According to ML-DFT (r2SCAN), Al₃Na₃Pd₄Se₈Si₂Te₆ in P1̄, triclinic has a static relative permittivity of 12.1.
At the ML-HSEsol level, AsGe₂P₃Zn₂ in C2, monoclinic shows a static relative permittivity of 11.8.
According to ML-r2SCAN0, Sr2YSbO6 in P21/c has a static relative permittivity of 15.4.
According to ML-r2SCAN+U, with HSE06's ε∞, Al₂O₆Ti in Pmn2₁, orthorhombic has a static relative permittivity of 15.4.
According to ML-DFT-PBEsol, AlGa₃N₆Y₂ in P1, triclinic has a static relative permittivity of 14.1.
According to ML-r2SCAN and r2SCAN+rVV10, HgZn2BeTe4 in P-42m has a static relative permittivity of 11.9.
At the ML-DFT (r2SCAN) level, yttrium trihydride in P2, monoclinic shows a static relative permittivity of 16.6.
At the ML-DFT (r2SCAN) level, GdZrF7 in P21 shows a static relative permittivity of 7.5.
According to ML-HSEsol, In₄Se₈Ti in R3m, rhombohedral has a static relative permittivity of 23.1.
At the ML-DFT (r2SCAN) level, strontium monofluorophosphate in P2₁/c, monoclinic shows a static relative permittivity of 7.3.
According to ML-r2SCAN, with HSE06's ε∞, NiO₆SiW in Cc, monoclinic has a static relative permittivity of 16.6.
According to ML-DFT (r2SCAN), CeMn2Te10O25 in Imma has a static relative permittivity of 20.7.
According to ML-DFT (r2SCAN), Bi₃O₁₆PrV₄ in C222, orthorhombic has a static relative permittivity of 37.7.
According to ML-r2SCANh, As₂Cs₂H₂O₇ in C2/c, monoclinic has a static relative permittivity of 6.11.
According to ML-r2SCAN and HSE06, CdPuO4 in C2/m has a static relative permittivity of 15.8.
At the ML-DFT (r2SCAN) level, Sr3Hf4Nb2Ag3S18F3 in C2/m shows a static relative permittivity of 13.5.